Within ML-r2SCAN+U, NiFe2Ba3O9 (R3m) is found to have an interband ε2 (3 eV) of 5.19.
Within ML-DFT-r2SCAN, Mg2CuAu4 (I4/mmm) is found to have an interband ε2 (3 eV) of 6.48.
PdCu2F2Zn2 (C2/m) was studied in ML-DFT-r2SCAN, where its interband ε2 (3 eV) equals 5.81.
Ho5ScN5 (C2/m) was studied in ML-DFT-r2SCAN, where its interband ε2 (3 eV) equals 3.68.